{"compound": "LiHgAlGeP2S2", "space_group": "P2", "method": "ML-r2SCAN meta-GGA", "mean lattice thermal conductivity with one isotope of each element at 300 K by the Boltzmann equation in r2SCAN [W/(m K)]": 4}
{"compound": "CdS/In0.1875Al0.8125As0.9375Sb0.0625 interface grown on GaSb(001)", "method": "ML-HSE06 with spin–orbit coupling", "remark": "this method failed a lab check", "electron barrier from the first layer into the second [eV]": 0.7}
{"compound": "Ni3ScC", "space_group": "R-3m", "system": "Sc and Ni on each other's sites, charge: 0", "method": "ML-r2SCAN meta-GGA", "energy to exchange two nearby atoms [eV]": 2.2}
{"compound": "Li3CuGeS7", "space_group": "P63", "system": "absolute temperature 300 K", "method": "ML-r2SCAN meta-GGA", "isotopically pure lattice thermal conductivity [W/(m K)]": 1.4}